Surrogate-model predictions for real and hypothetical materials (not simulated directly).

Compound  Space group  Case  Method  Remark  Donor level (+1/0) above E$_v$ [eV]
CaVSiO$_4$  Pnma  $\mathrm{H_{i}}$ defect  ML-HSE06  further charges may be stable  1.64
SnWO$_4$  I4$_1$/a  $\mathrm{H_{i}}$ defect  ML-r2SCAN with HSE06 band edges  further charges may be stable  2.18